At the ML-r2SCAN level, a neutral O vacancy in Al1 O14 P4 Sb1 [Pna2_1] (oxygen-rich environment) shows a change in total magnetization of 0.00 μB.
At the ML-r2SCAN level, a neutral Se vacancy in La1 Li1 O8 Se2 [P-1] (selenium-rich environment) shows a change in total magnetization of 0.01 μB.
At the ML-r2SCAN level, a neutral Te vacancy in Bi1 P1 Te3 [C2/m] (tellurium-rich environment) shows a change in total magnetization of 0.00 μB.
According to ML-r2SCAN+U, a neutral O vacancy in La2 O4 Sr1 [Pmmn] (oxygen-rich environment) has a change in total magnetization of 0.00 μB.
According to ML-r2SCAN, a neutral H vacancy in C14H16O4Se [C2/c] (hydrogen-rich environment) has a change in total magnetization of 0.98 μB.
According to ML-r2SCAN, a neutral In vacancy in In1 Sb1 Zr1 [F-43m] (indium-rich environment) has a change in total magnetization of -0.01 μB.
According to ML-r2SCAN, a neutral Mg vacancy in SrMgZnF6 [P-31c] (Mg-rich) has a change in total magnetization of 1.93 μB.
At the ML-r2SCAN level, a neutral Ba vacancy in Ba3CaIn3NiPt2 [Pmm2] (Ba-rich) shows a change in total magnetization of 0.00 μB.
At the ML-r2SCAN level, a neutral Ti vacancy in C8 Cr3 Ti3 [P4/mnc] (titanium-rich environment) shows a change in total magnetization of 0.05 μB.
At the ML-r2SCAN level, a neutral C vacancy in Al1 C2 Y3 [P6_3/mmc] (carbon-rich environment) shows a change in total magnetization of 0.00 μB.
According to ML-r2SCAN, a neutral Al vacancy in Al1 Cu1 Sm1 [P-62m] (aluminum-rich environment) (remark: 4f moments left out) has a change in total magnetization of 0.00 μB.
According to ML-r2SCAN, a neutral Co vacancy in As1 Co1 Se6 Sr2 [I4/m] (cobalt-rich environment) has a change in total magnetization of 0.69 μB.
According to ML-r2SCAN, a neutral Al vacancy in Al1 C4 Ir3 [P6_3/m] (aluminum-rich environment) has a change in total magnetization of -0.01 μB.
According to ML-r2SCAN, a neutral Fe vacancy in Fe1 Si1 Sn2 [F-43m] (iron-rich environment) has a change in total magnetization of 1.74 μB.
At the ML-r2SCAN level, a neutral Sc vacancy in Sc1 Sn2 [P4mm] (scandium-rich environment) shows a change in total magnetization of 0.00 μB.
According to ML-r2SCAN+U, a neutral O vacancy in O6 Si1 Sr2 W1 [Fm-3m] (oxygen-rich environment) has a change in total magnetization of 0.04 μB.